SnMoO₄ (Pnna, orthorhombic); ML-r2SCAN+rVV10, without spin-orbit coupling, over all directions; electron effective mass m* 1.96 m_e
Mn₃SnTe₂As₆O₁₆ (P4₂/mbc, tetragonal); ML-r2SCAN+U; electron effective mass m* 1.31 m_e
Tl3AuSe3Br2 (C2/c); ML-HSE06 with spin-orbit coupling where it matters, over all directions; electron effective mass m* 0.50 m_e
SrAl₂Te₂S₂ (Cccm, orthorhombic); ML-r2SCAN+rVV10; electron effective mass m* 0.48 m_e
Sr2As2O7 (C2/m); ML-r2SCAN, without spin-orbit coupling, over all directions; electron effective mass m* 0.50 m_e
La₂Gd₆GeMo₃O₂₀ (R3, rhombohedral); ML-r2SCAN; electron effective mass m* 8.9 m_e
Gd2Ag2TeS3 (Cm); ML-r2SCAN; electron effective mass m* 0.74 m_e
CsCa₂P₃O₁₀ (Pbcn, orthorhombic); ML-r2SCAN; electron effective mass m* 0.51 m_e
Ba3Ca(C2O4)4 (P2/m); ML-r2SCAN; electron effective mass m* 5.8 m_e
PbLu₂Se₄ (Pnma, orthorhombic); ML-r2SCAN+rVV10; electron effective mass m* 0.77 m_e
CsNa2Ho3F12 (Cm); ML-r2SCAN; electron effective mass m* 0.60 m_e
Cs2LiCoH6 (P1); ML-r2SCAN; electron effective mass m* 1.37 m_e
FrP₅ (Pmc2₁, orthorhombic); ML-r2SCAN+rVV10; electron effective mass m* 0.85 m_e
LaCuSnSe3 (P21/m); ML-r2SCAN+rVV10; electron effective mass m* 0.66 m_e
Fr₂NaRhF₆ (Fm-3m, cubic); ML-r2SCAN; electron effective mass m* 2.8 m_e
NaMoAsS (R3m, rhombohedral); ML-r2SCAN+rVV10; electron effective mass m* 0.57 m_e
full-Heusler Ba₂AuSb; ML-r2SCAN+rVV10; electron effective mass m* 0.207 m_e
K₂PbW₃O₁₂ (R-3m, rhombohedral); ML-r2SCAN; electron effective mass m* 1.25 m_e
Ga₂SiTe₅ (P4₃, tetragonal); ML-r2SCAN+rVV10; electron effective mass m* 0.46 m_e
CsReBr₄ (P2₁/c, monoclinic); ML-r2SCAN+rVV10; electron effective mass m* 22.3 m_e
LiCr(SO₄)₂ (C2/m, monoclinic); ML-r2SCAN; electron effective mass m* 9.9 m_e
Ca₂Pb₃O₈ (C2/m, monoclinic); ML-r2SCAN; electron effective mass m* 0.38 m_e
Ca₇Th₇Al₁₅AsO₄₆ (R32, rhombohedral); ML-r2SCAN; electron effective mass m* 3.4 m_e
chromium(III) tantalate (CrTaO₄) (Cmmm, orthorhombic); ML-r2SCAN; electron effective mass m* 0.79 m_e
ordered Cd₀.₅Zn₀.₅Se (Cm, monoclinic); ML-r2SCAN+rVV10; electron effective mass m* 0.117 m_e
Ca₂SmS₂(PS₄) (Cmc2₁, orthorhombic); ML-HSE06 with spin-orbit coupling where it matters, over all directions; electron effective mass m* 0.88 m_e
Li₂Tl₂GeTe₄ (Fmm2, orthorhombic); ML-r2SCAN+rVV10; electron effective mass m* 0.36 m_e
NaBiGe₂F₈ (I422, tetragonal); ML-r2SCAN; electron effective mass m* 1.21 m_e
KVO2(OH)2 (P-1); ML-r2SCAN; electron effective mass m* 11.0 m_e
MgTl₄InBiCl₁₄ (P2/c, monoclinic); ML-r2SCAN+rVV10; electron effective mass m* 1.19 m_e
AlC3N5 (Pnma); ML-r2SCAN+rVV10; electron effective mass m* 1.06 m_e
NdUHg₂S₅I₃O₉ (P-1, triclinic); ML-r2SCAN; electron effective mass m* 24.5 m_e